These calculated values have been blurred a little, so none is exact.

The top of the highest hop in which the guest moves that approximate r2SCAN meta-GGA assigns to Sc migration by the vacancy mechanism in GaSb (F-43m, zinc-blende, on Ga's site, paired with a vacancy of Ga, charge -3) is 0.52 eV.
Estimated top of the highest hop in which the guest moves for migration of the Y(Sn)–V(Sn) pair in rutile SnO2 (net charge -5) (remark: r2SCAN's barrier changed by -0.40 eV from the smaller supercell to the larger, so it may not be converged in the cell's size; The guest and the vacancy have formal charges of one sign, so they may repel, and be kept together only by the definition) (approximate HSE06 hybrid DFT): about 1.75 eV.
For a system consisting of Pna21 bismuth indate (100) with a P4/mmm titanium aluminide (001) overlayer (remark: this method failed a lab check: a barrier's change between two metals on one substrate), the approximate r²SCAN+rVV10 with HSE06 band edges hole barrier is about 1.6 eV.
Method: approximate HSE06 hybrid DFT; property: top of the highest hop in which the guest moves; structure: migration of the Hf(In)–V(In) pair in bixbyite In2O3 (doubly negative); value: about 2.69 eV.
We consider As interstitial migration in zinc-blende ZnS (singly negative), for which the approximate HSE06 hybrid DFT migration barrier (in all three dimensions) is 0.4 eV.
For migration of the Si(Ta)–V(Ta) pair in bcc Ta, the vacancy formation energy expected from approximate r2SCAN meta-GGA is about 3.27 eV.
Note on phosphorus substituted for arsenic at the interface of In0.5Al0.5As grown on In0.5Ga0.5As(001) (0.72×10¹⁴ atoms/cm²): shift of the band offsets (In0.5Al0.5As less In0.5Ga0.5As) with approximate r2SCAN meta-GGA is 0.00 eV.
In this work, the segregation energy (from the interior of GaAs) for an interstitial sodium impurity at the film-substrate interface of GaAs on Ge(001) (1.55×10¹⁴ atoms/cm²) at the approximate r2SCAN meta-GGA level is about -0.15 eV.
For the transition level below conduction band (+1/0) for Al on the Zn site paired with a vacancy on the Zn sublattice in ZnO, the approximate HSE06 hybrid DFT value is 2.80 eV.
In this work, the upper bound on the migration barrier (in all three dimensions) for Li interstitial migration in wurtzite BeO (singly positive) at the approximate r2SCAN meta-GGA level is about 1.8 eV.
Approximate HSE06 hybrid DFT puts the binding energy (positive if they attract) (Fermi level at the valence band's top) for P on the N site paired with P on the N site in GaN at 1.37 eV.
The approximate r²SCAN+rVV10 data give the work of separation for Pn-3m SiC2N4(100)/P-4m2 InGaSb2(100) [zincblende (110)] as about 1.62 J/m².
Q: What is the approximate r²SCAN (VASP, on a learned potential's structure, cutoff ev: 450, mesh ang: 32, semicore: True) segregation energy per defect for a (10-12) grain boundary in Ru, second form, with C in hole 3 and C for its roomy atom? A: 0.18 eV.
